# Learned estimates of DFT results for known or invented materials

| compound | space group | functional | remark | result |
|---|---|---|---|---|
| tetragonal Ca2NiSbN | P4/mmm | ML-r²SCAN | - | stiffness matrix element C12 33 GPa |
| Ba3Ca3B2N6 | P4/mmm | ML-r²SCAN | - | electronic contribution to the polarizability 34.1 Å³ per formula unit |
| orthorhombic BaIn4Te7 | Pmn21 | ML-r2SCAN+rVV10 | - | binding energy per atom relative to free atoms (SOC included) 2.99 eV per atom |
| melt-quenched amorphous Zn0.61Ba0.39O | - | ML-r2SCAN with HSE06's shift | a learned potential made the glass; this method failed a lab check | refractive index at 633 nm 2.002 |